SrFe7Si3IrW5 (Pmm2) / ML-r²SCAN, quasi-harmonic to first order / average linear CTE at room temperature (r2SCAN): 7 10⁻⁶/K
hexagonal ScZn3P3 (scandium zinc phosphide) (P63/mmc, No. 194) / ML-r²SCAN+rVV10 / average linear thermal expansivity at room temperature: 12 10⁻⁶/K
tetragonal SrCdZn2O4 (strontium cadmium zinc oxide) (I-42m, No. 121) / ML-r²SCAN / average linear thermal expansivity at room temperature: 5 10⁻⁶/K
Y2Cu2Al (C2/c) / ML-r²SCAN, quasi-harmonic to first order / average linear CTE at room temperature (r2SCAN): 12 10⁻⁶/K
cubic Al16SiP15 (I-43m, No. 217) / ML-r²SCAN, quasi-harmonic to first order / average linear CTE at room temperature (r2SCAN): 4 10⁻⁶/K
triclinic Er2Te4SO14 (P-1, No. 2) / ML-r²SCAN / average linear thermal expansivity at room temperature: 10 10⁻⁶/K
monoclinic Ti3AuSb5 (titanium gold antimonide) (P21/m, No. 11) / ML-r²SCAN / average linear thermal expansivity at room temperature: 14 10⁻⁶/K
CaCuSb (P63/mmc) / ML-r²SCAN+rVV10 / average linear thermal expansivity at room temperature: 15 10⁻⁶/K